Surrogate-model predictions for materials that may not exist

Sc2O3(110) with a NiAl(110) overlayer | ML-r²SCAN+rVV10 (remark: this method failed a lab check) | work of separation W_sep 1.2 J/m^2
Fm-3m LiCl(100) on top of R3m CsGeI3(11-20) | ML-r²SCAN+rVV10 with HSE06 band edges | valence band offset E_v(LiCl) − E_v(CsGeI3) -2.5 eV